Surrogate-model predictions

Task: estimate the ML-hybrid DFT (HSE06) result for the Y-Zr pair (YAl–ZrAl) in α-Al2O3 (remark: shallow levels aren't counted).
Answer: transition level above valence band (+2/+1) 0.13 eV

Task: estimate the ML-predicted DFT (r2SCAN) result for Ru diffusing interstitially in monoclinic HfO2 (charge state +1).
Answer: migration barrier 3.14 eV

Task: estimate the estimated hybrid DFT (HSE06) result for the Se-Zr pair (SeO–ZrSi) in α-quartz SiO2 (remark: shallow levels aren't counted).
Answer: transition level above valence band (+1/0) 2.23 eV

Task: estimate the surrogate hybrid DFT (HSE06) result for Co diffusing interstitially in zinc-blende ZnTe (charge state +2).
Answer: migration barrier 0.5 eV

Task: estimate the surrogate hybrid DFT (HSE06) result for the Cl-Sb pair (ClO–SbTi) in rutile (TiO2).
Answer: binding energy (positive if they attract) (between neutral defects) -0.09 eV

Task: estimate the ML-hybrid DFT (HSE06) result for Mo on Y's site next to Zr on Y's site in cubic Y2O3 (Ia-3).
Answer: binding energy (positive if they attract) (Mo_Y(-1) + Zr_Y(-1) → Mo_Y–Zr_Y(-2)) 0.52 eV

Task: estimate the estimated hybrid DFT (HSE06) result for the F-Mn pair (FO–MnIn) in bixbyite In2O3.
Answer: binding energy (positive if they attract) (Fermi level at the host's own trapped hole's level) -0.77 eV

Q: What does surrogate hybrid DFT (HSE06) give for Mn on Ga's site next to S on N's site in wurtzite GaN (P63mc)?
A: The binding energy (positive if they attract) (Mn_Ga(+1) + S_N(+1) → Mn_Ga–S_N(+2)) is -0.12 eV.

Q: What does surrogate DFT (r2SCAN) give for As diffusing interstitially in zircon-type ZrSiO4 (charge state +3)?
A: The migration barrier is 1.3 eV.

Task: estimate the estimated hybrid DFT (HSE06) result for the Ba-Cu pair (BaZr–CuZr) in HfZrO4 (No. 7) (an ordered alloy) (remark: shallow levels aren't counted).
Answer: transition level above valence band (-2/-3) 1.98 eV

Task: estimate the ML-estimated hybrid DFT (HSE06) result for Hf on Si's site next to Zr on Si's site in beta-Si3N4 (P63/m) (remark: shallow levels aren't counted).
Answer: transition level below conduction band (-1/-2) 1.04 eV

Task: estimate the ML-hybrid DFT (HSE06) result for Br diffusing interstitially in rhombohedral LaAlO3 (charge state -1).
Answer: migration barrier 1.17 eV

Q: What does ML-hybrid DFT (HSE06) give for C on B's site next to Sn on B's site in BN (F-43m)?
A: The binding energy (positive if they attract) (Fermi level at mid-gap) is -0.57 eV.

Task: estimate the estimated hybrid DFT (HSE06) result for Li on Si's site next to N on C's site in 4H-SiC (P63mc) (remark: shallow levels aren't counted).
Answer: transition level above valence band (+1/0) 0.09 eV

Q: What does ML-DFT (r2SCAN) give for Mn diffusing interstitially in monoclinic ZrO2 (charge state +1)?
A: The migration barrier is 2.87 eV.

Q: What does estimated hybrid DFT (HSE06) give for the Sb-Ga pair (Sb_{Ga}–Ga_{i}) in beta-Ga2O3?
A: The binding energy (positive if they attract) (Fermi level at the conduction band's bottom) is 0.63 eV.

Task: estimate the estimated hybrid DFT (HSE06) result for Ag on Ge's site next to B on Ge's site in diamond-cubic Ge (Fd-3m).
Answer: binding energy (positive if they attract) (between neutral defects) 0.25 eV

Q: What does ML-hybrid DFT (HSE06) give for F on As's site next to interstitial Co in zinc-blende GaAs (F-43m) (remark: shallow levels aren't counted)?
A: The transition level above valence band (+3/+1) is 0.23 eV.

Task: estimate the estimated hybrid DFT (HSE06) result for the As-Ge pair (AsO–GeHf) in HfSiO4 (No. 141).
Answer: binding energy (positive if they attract) (Fermi level at the valence band's top) 1.39 eV

Task: estimate the ML-estimated hybrid DFT (HSE06) result for C on N's site next to Ti on Si's site in Si2N2O (Cmc21).
Answer: binding energy (positive if they attract) (C_N(-1) + Ti_Si(-1) → C_N–Ti_Si(-2)) -1.21 eV

Q: What does surrogate hybrid DFT (HSE06) give for the Sc-Zr pair (ScAl–ZrAl) in 2H-AlN?
A: The binding energy (positive if they attract) (Fermi level at the valence band's top) is 0.01 eV.

Q: What does surrogate hybrid DFT (HSE06) give for I on Si's site next to interstitial O in diamond cubic Si (Fd-3m)?
A: The binding energy (positive if they attract) (Fermi level at mid-gap) is 0.17 eV.

Task: estimate the surrogate hybrid DFT (HSE06) result for the La-Li pair (LaZn–LiZn) in cubic ZnS.
Answer: binding energy (positive if they attract) (La_Zn(+1) + Li_Zn(-1) → La_Zn–Li_Zn(0)) 0.5 eV

Q: What does ML-predicted hybrid DFT (HSE06) give for the Al-vacancy pair (AlMo–VS) in 2H-MoS2?
A: The binding energy (positive if they attract) (Al_Mo(-2) + v_S(-1) → Al_Mo–v_S(-3)) is 0.14 eV.

Q: What does estimated DFT (r2SCAN) give for vacancy-assisted diffusion of substitutional Ca on Zr sites in rock-salt ZrN?
A: The migration barrier is 3.79 eV.

Q: What does ML-hybrid DFT (HSE06) give for the B-N pair (B_{Mg}–N_{i}) in periclase (MgO)?
A: The binding energy (positive if they attract) (Fermi level at the conduction band's bottom) is 2.38 eV.

Task: estimate the ML-predicted hybrid DFT (HSE06) result for Re diffusing interstitially in ordered crystalline InGaZnO4 (charge state +3).
Answer: migration barrier 1.39 eV

Task: estimate the estimated hybrid DFT (HSE06) result for the C-O pair (C_{i}–O_{i}) in zinc-blende SiGe (No. 216) (an ordered alloy).
Answer: binding energy (positive if they attract) (between neutral defects) 1.13 eV

Task: estimate the ML-estimated DFT (r2SCAN) result for vacancy-assisted diffusion of substitutional Lu on Y sites in rhombohedral YOF (charge state -3).
Answer: migration barrier 3.18 eV